Surrogate-model predictions

Bi2O2S(110)/SrNb2O6(011) by surrogate r²SCAN+rVV10 -> work per unit area to separate the interface into two free surfaces 0.8 J/m2